Surrogate-model predictions

Task: estimate the estimated r2SCAN result for diffusing N interstitials [0] in MgO (Fm-3m) (rock-salt).
Answer: diffusion barrier 1.49 eV

Q: What does ML-predicted r2SCAN give for Re(Ga) diffusing via V(Ga) in charge state -2 in GaSb (zinc-blende)?
A: The migration barrier is 1.82 eV.

Task: estimate the surrogate r2SCAN result for Hf(Ti) diffusing via V(Ti) in TiSi2 (Fddd) (C54).
Answer: energy barrier for diffusion (excluding formation) 4.35 eV

Task: estimate the ML-estimated r2SCAN result for vacancy-mediated Cl diffusion in CoSi2 (Fm-3m) (fluorite-type, on Si's site, paired with a vacancy of Si).
Answer: rate-limiting migration barrier 2.23 eV

Q: What does ML-predicted HSE06 give for vacancy-mediated S_O (V_O partner) [+2] in litharge-type SnO?
A: The migration energy is 1.52 eV.

Task: estimate the surrogate r2SCAN result for Y in interstitial configuration in charge state +3 in Ga2O3 (β-phase).
Answer: migration barrier 1.13 eV

Q: What does ML-estimated HSE06 give for diffusing Mn interstitials in charge state +3 in TiO2 (rutile)?
A: The activation energy for migration is 0.87 eV.

Q: What does ML-estimated r2SCAN give for Y_Ti with a neighbouring V_Ti in rock-salt TiN?
A: The energy barrier for diffusion (excluding formation) is 4.1 eV.

Task: estimate the ML-predicted r2SCAN result for the 0 state of Ni interstitial in bixbyite In2O3.
Answer: kinetic barrier to long-range diffusion 1.03 eV

Task: estimate the surrogate r2SCAN result for migration of interstitial Ta in ZnTe (F-43m) (zinc-blende, charge +3).
Answer: migration enthalpy 1.48 eV

Q: What does surrogate HSE06 give for the Br interstitial, q = -1 in Si (Fd-3m) (diamond-cubic)?
A: The migration barrier is 1.23 eV.

Task: estimate the ML-predicted r2SCAN result for Cr interstitial, q = +1 in CdTe (zinc-blende).
Answer: hopping barrier for long-range diffusion 0.46 eV